Formula  Symmetry  Functional  Shear modulus of elasticity [GPa]
K₂Hf₂S₅  Pm  ML-r2SCAN+rVV10  22.4